monoclinic C10H12Cl2P2 [P2_1/c, monoclinic] by ML-r2SCAN+rVV10 → CBM effective mass 3.4 mₑ
orthorhombic Ca3PdO4 [Pmmm, orthorhombic] by ML-r2SCAN+U → CBM effective mass 0.55 mₑ